{"compound": "Pt5CoRh2", "space_group": "I4/mmm", "method": "ML-r2SCAN", "log moment slope with log volume": 0.71}
{"compound": "barium chromium cobalt oxide Ba8Cr3CoO16", "space_group": "I422", "method": "ML-r2SCAN+U", "log moment slope with log volume": 0.29}
{"compound": "Mn11O14F15", "space_group": "R3c", "method": "ML-r2SCAN+U", "log moment slope with log volume": 0.16}
{"compound": "tantalum iridium lead oxide Ta7IrPb4O22", "space_group": "I23", "method": "ML-r2SCAN", "log moment slope with log volume": 0.28}
{"compound": "MnHfGeO6", "space_group": "P2/m", "method": "ML-r2SCAN+U", "log moment slope with log volume": 0.56}
{"compound": "LiFeF4", "space_group": "Cmcm", "method": "ML-r2SCAN+U", "log moment slope with log volume": 0.02}
{"compound": "LuMn2O4", "space_group": "Fd-3m", "method": "ML-r2SCAN+U", "log moment slope with log volume": 0.20}
{"compound": "intermetallic In2NiMn6", "space_group": "Fmmm", "method": "ML-r2SCAN", "log moment slope with log volume": 0.54}